# Approximate values from a learned model (not simulated directly)

| formula | space group | system | method | E_mig [eV] |
|---|---|---|---|---|
| KAlO2 | R-3m | K migration by the vacancy mechanism, charge: 1, path: the easiest | ML-r2SCAN on a learned potential's paths | 0.46 |
| Nb5C6 | P6_3/mcm | V_C migration, path: the easiest | ML-r2SCAN on a learned potential's paths | 2.76 |
| Lu6MnSb2 | P-42_1m | V_Sb migration, ion charge: 2, path: the easiest | ML-HSE06 on a learned potential's paths | 2.11 |
| Ba2ZrS4 | I4/mmm | sulfur interstitial migration, path: the easiest | ML-HSE06 on a learned potential's paths | 0.51 |